Values estimated by a neural network for real and hypothetical materials.

1. P63/mmc Zr(0001) on P-3m1 Pr2O2S(0001), fit 4: ML-r2SCAN+rVV10 with HSE06 band edges (remark: this method failed a lab check; 4f levels left out) hole Schottky barrier 3.3 eV
2. ordered K1.2Na0.8PtO3 (space group P-1, triclinic): ML-DFT-r2SCAN E_g (r2SCAN, no SOC) 1.4 eV
3. Ni3CuGe4 (space group Pm): ML-DFT-r2SCAN magnetization 0.02 T
4. LiAs3O4Cl2 (space group P-1, triclinic): ML-DFT-HSE06 predicted E_g^dir (with SOC) 4.6 eV
5. Na2LiAlP2(101) (space group Ibam, orthorhombic), from the bulk band edges: ML-DFT-HSE06 electron affinity (EA) 1.7 eV
6. LiCa2Ga (space group Fm-3m, cubic): ML-DFT-r2SCAN universal anisotropic index 1.0
7. MgInGa2SiBi3O12 (space group P-1, triclinic): ML-r2SCAN, of the electrons alone, at long wavelengths birefringence Δn 0.09
8. Ti6C5 (space group C2/c): ML-DFT-r2SCAN abs. cross section per particle volume (small sphere in water, 700–1350 nm) 5.7 μm²/μm³